Provenance: each value below was estimated by a machine-learned model emulating the named method, and none was calculated or measured. Some random noise has been added.

Note that the ML-predicted r²SCAN segregation energy (energy change on moving the dopant from inside the semiconductor to its most stable interface site) for an interstitial ruthenium atom in the interfacial region of YRh (relaxed from COD 2310893)/Si(111) (remark: an idealized interface) is -2.6 eV.
ML-predicted r²SCAN bulk-to-interface transfer energy (dopant energy at the best interface site minus that in the semiconductor) for the RhO2 (relaxed from COD 1538934)/SiGe(100) interface with an interstitial platinum atom (remark: an idealized interface): -2.30 eV.
ML-predicted HSE predicts the E$_{bind}$ (positive = bound) for neutral defects for a scandium-vacancy complex in Si to be 3.2 eV.
The binding energy (positive if they attract) (between neutral defects) obtained with ML-predicted HSE for the Au_i–Sc_i complex in zincblende Si0.5Ge0.5 (an ordered alloy) is 2.1 eV.
The ML-predicted HSE value of the binding energy (positive if they attract) (between neutral defects) for the Ta–B complex (Ta_Si–B_Si) in 3C-SiC is about 2.42 eV.
In the case of an interface between OsO2 and SiGe(100) containing a single bismuth atom replacing Si (remark: an idealized interface), the interface segregation energy (referenced to the dopant inside the semiconductor, negative if the best interface site attracts it) from ML-predicted r²SCAN is about -1.15 eV.
Question: For interstitial Cu next to interstitial vanadium in zinc-blende GaAs (F-43m), what is the complex binding energy (isolated defects minus complex) for neutral defects in ML-predicted HSE? Answer: 0.9 eV.
ML-predicted r²SCAN | the a-HfO2/Ge(100) heterointerface hosting interstitial boron (remark: an idealized interface; a learned potential made the glass) | interface segregation energy (referenced to the dopant inside the semiconductor, negative if the best interface site attracts it) | -6.12 eV
The ML-predicted r²SCAN value of the energy of segregation (dopant at the optimal interface site minus dopant in the semiconductor) for one zinc atom in place of a host Si atom at the junction of Ni2Ge and Si(110) (remark: an idealized interface) is -1.8 eV.
The ML-predicted r²SCAN+rVV10 prediction for the relaxed work of separation (cost per unit area of detaching the film, with the impurity on the more favourable face) of an interface holding nitrogen at 9.2 atoms per nm² between Ag(001) and W2C(111) (ζ-Fe2N structure) (remark: this method has passed no lab check, and failed one on pairs that react) is 1.3 J/m².
For Hf on B's site next to Re on B's site in h-BN (P63/mmc), we find the ML-predicted HSE binding energy for neutral defects (isolated defects minus complex) to be 1.7 eV.
